These calculated values have been blurred a little, so none is exact

## monoclinic HfO2, vacancy-mediated N diffusion on the O sublattice, q = -1
approximate DFT-HSE06 results
migration barrier (along [0 1 0]): 3.5 eV

## corundum (Al2O3), Ca-C pair (Ca_Al–C_Al)
approximate DFT-HSE06 results
binding energy (positive if they attract) (C_Al(-1) + Ca_Al(-1) → C_Al–Ca_Al(-2)): 0.29 eV

## InGaZnO4 (space group P2/m), N on O's site next to interstitial H, an ordered alloy
approximate DFT-HSE06 results
remark: N_O–H_i(+5) may not be converged; N_O(+5) may not be converged
binding energy (positive if they attract) (Fermi level at the valence band's top): -1.32 eV

## CuAu-type InGaAs2, S-S pair (S_As–S_As), ordered arrangement of the alloy atoms
approximate DFT-HSE06 results
binding energy (positive if they attract) (Fermi level at the valence band's top): -0.04 eV

## α-quartz SiO2, interstitial Br diffusion, q = +1
approximate DFT-r2SCAN results
migration barrier (along [0 0 1]): 0.15 eV

## BN (space group F-43m), Mg-Be pair (Mg_B–Be_B)
approximate DFT-HSE06 results
binding energy (positive if they attract) (Fermi level at the valence band's top): 0.99 eV

## InP, Si-Si pair (Si_In–Si_In)
approximate DFT-HSE06 results
binding energy (positive if they attract) (Fermi level at the conduction band's bottom): -0.62 eV

## monoclinic ZrO2 (space group P2_1/c), Y-Sc pair (Y_Zr–Sc_Zr)
approximate DFT-HSE06 results
binding energy (positive if they attract) (Sc_Zr(-1) + Y_Zr(-1) → Sc_Zr–Y_Zr(-2)): -0.29 eV